Surrogate-model predictions

With estimated HSE06, we obtain for a sodium atom at an interstitial site beside a nitrogen atom at an interstitial site in monoclinic HfO2 a binding energy (positive if they attract) (N_i(+2) + Na_i(+1) → N_i–Na_i(+3)) of -0.17 eV.